# A fitted model's guesses for materials that may not exist

CsK2AtO4 [P-42m] by ML-HSE06, on the structure from r2SCAN+U → electronic permittivity 2.94
AlGeS3 [P-31m] by ML-DFT-r2SCAN → electronic permittivity by r2SCAN 6.06
Mo5Si3/GaN(0001) interface by ML-r2SCAN with HSE06 band edges (remark: this method failed a lab check) → electron barrier 1.02 eV
a-ZrO2–LaSn interface by ML-DFT-r2SCAN (remark: a learned potential made the glass) → unrelaxed work of separation 2.81 J/m²
SrSc12Sn2Bi6Ir5 [I4/mmm] by ML-DFT-r2SCAN → plasma frequency 2.14 eV
a-HfSiO4–Bi3Ni interface by ML-DFT-r2SCAN (remark: a learned potential made the glass; this method failed a lab check) → effective work function 4.45 eV
LaAl0.5Lu0.5O3/LaAl0.25Ga0.75O3 heterostructure grown on PrScO3(001) by an ML model of a dielectric-dependent hybrid + spin-orbit coupling (remark: this method failed a lab check) → electron barrier from the first layer into the second -1.19 eV
amorphous SiO2/HfO2 with an oxide layer of 75% Ca and 25% Gd by ML-DFT-r2SCAN (remark: a learned potential made the glass; this method failed a lab check; the HfO2 is largely crystalline) → threshold shift -0.781 V
SrZrO3/SrHf0.25Ti0.75O3 heterostructure grown on KTaO3(001) by an ML model of a dielectric-dependent hybrid + spin-orbit coupling (remark: this method failed a lab check) → electron barrier from the first layer into the second -1.65 eV
magnesium copper titanium oxide (MgCuTiO4) [Imma] by ML-DFT-r2SCAN → hole mass 2.97 m_e
monolayer GaSe on Td-MoTe2 by ML-r2SCAN+rVV10 with HSE06 band edges (remark: this method failed a lab check) → electron barrier 1.35 eV
C6H6ClNO2S [Cc] by ML-DFT-r2SCAN → electronic permittivity by r2SCAN 2.74
molybdenum palladium germanide (MoPd6Ge) [P4/mmm], (211) facet by ML-BEEF-vdW, on RPBE's structures → adsorption energy of H by BEEF-vdW -0.43 eV
titanium iridium oxide (TiIr2O6) [P21/c] by ML-r2SCAN, quasi-harmonic to first order → mean linear thermal expansion at 300 K by r2SCAN 4.5 10⁻⁶/K
Li2B5C2N3 [C2221] by ML-DFT-HSE06 → electronic permittivity 5.37
Fe2CoIn intermetallic [F-43m], (100) facet by ML-DFT-r2SCAN → work function 4.08 eV
I4/mmm SrO2(001) on P4/mcc TaTe4(100) by ML-r2SCAN+rVV10 (remark: this method failed a lab check) → work of separation 0.30 J/m²
cesium scandium tungsten oxide (CsScW2O8) [P-3m1], (10-10) facet by ML-RPBE → adsorption energy of H by RPBE 0.96 eV
cadmium zinc telluride (Cd3ZnTe4) [P-43m], Tb_{Cd} center, in the growth that favours it most by ML-r2SCAN+rVV10 with HSE06 band edges (remark: further charges may be stable) → formation energy with Fermi level in mid gap 1.10 eV
(001) V2P4S13 surface [P-1], from the bulk band edges by ML-r2SCAN+rVV10 → ionization potential 6.00 eV
amorphous As13Ga24Te63 by ML-DFT-HSE06 (remark: a learned potential made the glass) → estimated gap without tail states 1.43 eV
thortveitite-type Y2Si2O7(110) with an Au(111) overlayer by ML-r2SCAN+rVV10 with HSE06 band edges → electron barrier 3.41 eV
Li3BaB6C6 [P-31m] by ML-DFT-r2SCAN → shear modulus 88 GPa
Ag2HgGeOS3 [Pc], V_{S}[0] center, S-rich by ML-r2SCAN+rVV10 → formation energy 1.42 eV